Surrogate-model predictions

## I41md NbAs(103) on P-3m1 Co2AlSi2(0001)
ML-predicted r2SCAN+rVV10 results
work of separation: 1.9 J/m²